Estimates for ideal, clean interfaces

film of Amm2 KNbO3 (100) on Fm-3m MgO (100) | estimated r2SCAN+rVV10 | work of separation per unit area 0.43 J m-2
film of Fd-3m ZrMo2 (111) on Fm-3m CoSi2 (110) | estimated r2SCAN+rVV10 | work of separation per unit area 4.57 J m-2
film of I4/mcm TiSb2 (110) on Fm-3m TiN (100) | estimated r2SCAN+rVV10 | work of separation per unit area 1.18 J m-2
Pnma BiCuS2(001) on Fm-3m NaF(100) | estimated r2SCAN+rVV10 | work of separation per unit area 0.26 J m-2
R-3m PtCoO2(0001) on P-3m1 Co2AlSi2(01-11) | estimated r2SCAN+rVV10 | work of separation per unit area 5.26 J m-2
film of P6_3/mmc Cr2AlC (0001) on P6_3/mmc InGaO3 (0001) | estimated r2SCAN+rVV10 (remark: this method failed a lab check: work of separation) | work of separation per unit area 2.59 J m-2
film of P4_2/mnm MoO2 (101) on Pm-3m Ni3Si (111) | estimated r2SCAN+rVV10 | work of separation per unit area 2.19 J m-2
film of F-43m TiPtGe (100) on P2_1/c As2Se3 (010) | estimated r2SCAN+rVV10 | work of separation per unit area 1.1 J m-2
film of Cmcm NiB (111) on P2/c LuTaO4 (010) | estimated r2SCAN+rVV10 (remark: this method failed a lab check: work of separation) | work of separation per unit area 0.53 J m-2
film of Fm-3m LaTe (100) on P6_3/mmc Tl (0001) | estimated r2SCAN+rVV10 | work of separation per unit area 0.87 J m-2
film of Fm-3m Au (111) on Pm-3m Fe4N (110) | estimated r2SCAN+rVV10 | work of separation per unit area 3.18 J m-2
film of Pm-3m ScAl3 (110) on I4/mmm Pt2Si (112) | estimated r2SCAN+rVV10 | work of separation per unit area 3.4 J m-2
film of R-3m Sr2NI (10-14) on F-43m LuNiSb (110) | estimated r2SCAN+rVV10 | work of separation per unit area 0.93 J m-2
film of P6_3/mmc Mo2GaC (0001) on Pm-3m NdCd (110) | estimated r2SCAN+rVV10 | work of separation per unit area 3.32 J m-2
film of P6/mmm YB2 (10-10) on Fm-3m CeO2 (110) | estimated r2SCAN+rVV10 (remark: this method failed a lab check: work of separation) | work of separation per unit area 3.57 J m-2
P-3m1 CaCd2P2(10-11) on P41212 SiO2(100) | estimated r2SCAN+rVV10 | work of separation per unit area 1.84 J m-2